Q: What does an ML model of the study of adsorption in HSE06+D4 (starting from r2SCAN's structures) give for the (001) surface of Sm3Sc2B2PW2O19 (P21)?
A: The NH₃ adsorption energy (HSE06+D4) is -1.57 eV.

Q: What does ML-r2SCAN give for monoclinic ordered Zn₀.₅Mg₀.₅Se (Cm, monoclinic)?
A: The high-frequency relative permittivity is 5.16.

Task: estimate the ML-r2SCAN+rVV10 with HSE06 band edges result for Sb on Ge's site in Sr2GeSe4 (Ama2) (remark: further charges may be stable).
Answer: transition level ε(0/−) measured from the VBM 1.99 eV

Task: estimate the ML-r2SCAN+rVV10 result for Sc(0001) in contact with Ti-terminated Ti₃AlC₂(0001) (remark: this method failed a lab check).
Answer: interfacial cleavage energy 3.36 J/m^2

Q: What does ML-r2SCAN+rVV10 give for monoclinic Cu₂ZnGeSeS₃ (Cm, monoclinic) (for T = 300 K)?
A: The lattice thermal conductivity without isotope scattering is 7.9 W/m·K.

Q: What does ML-r2SCAN+rVV10 give for Li10Zn5Se2S3I10 (P21/m)?
A: The bulk modulus K is 23.1 GPa.

Task: estimate the ML-r2SCAN result for a (100)-oriented surface of orthorhombic TaBeB (Pmmm, orthorhombic).
Answer: surface formation energy 3.71 J/m^2

Task: estimate the ML-r2SCANh result for tetragonal LiHI₂ (I4̄2m, tetragonal).
Answer: high-frequency relative permittivity 3.11